Crystal & Symmetry & Case & Functional & Remark & Result \\
\hline
Cr in the Cu matrix (T = 650 K) & - & - & ML-DFT (r2SCAN) & - & free energy of segregation to grain boundaries -0.30 eV \\
ZnCrSnSe4 & Imma & - & ML-DFT (r2SCAN) & - & predicted band gap 0.00 eV \\
Mn3Ti2C3 & R-3m & (10-14) face & ML-DFT (r2SCAN) & - & surface energy 1.93 J/m2 \\
Nb–Ge–Sb–Se glass (13 at.% Nb, 12 at.% Ge, 4 at.% Sb and 71 at.% Se) & - & - & ML-r²SCAN+rVV10 & a learned potential made the glass & formation energy -0.28 eV/atom \\
GaAgSiSe4 & I-4 & - & ML-r²SCAN and r²SCAN+rVV10 & - & static permittivity 9.3 \\
Re3Cs3S4I4 & Fm-3m & - & ML-r²SCAN+rVV10 & - & predicted band gap 2.49 eV \\
Ag2Mo & P6222 & (0001) face & ML-RPBE & - & adsorption energy of H by RPBE 0.19 eV \\
Zn2HgNi & P4/mmm & - & ML-DFT (r2SCAN) & - & predicted band gap 0.00 eV \\